Estimates, from a fitted model

By comparison, the ML-estimated thermal conductivity of Pt₀.₉Y₀.₁S₁.₉₂₆ (space group Fm3̄m) is 105 W/(m K).
Input parameters for Na₄ReNO₄: ML-estimated enthalpy of formation from the elements = -1.7 eV per atom
> what's the room-temperature ML-estimated static dielectric constant of AgWCeO₄?
20.1
Right, the ML-estimated E_g of Ce₀.₉₉Gd₀.₀₁O₂ [Fm3̄m] is 2.64 eV.
NdBTe2S is characterized by a room-temperature ML-estimated E_g of 1.67 eV.
Ga₀.₅Zn₀.₅ is characterized by an ML-estimated Debye temperature of 357 kelvin.
The ML-estimated C11 of In₃AsSe₃ is 57 GPa.
In Ga₄Ca₃, ML-estimated energy of formation is -0.46 eV per atom.
In contrast, Pt₂Se (space group P6₃/mmc) has an ML-estimated Debye temperature Θ_D of 140 K.
Q: What is the ML-estimated Youngs modulus of Ta₀.₆Zr₀.₄N?
A: 430 GPa.
The tabulated ML-estimated elastic constant C11 of TiB₂Co₃ is 423 gigapascals.
Among its properties, GdNaP₂S₆ has an ML-estimated fundamental band gap of 3.0 electron volts.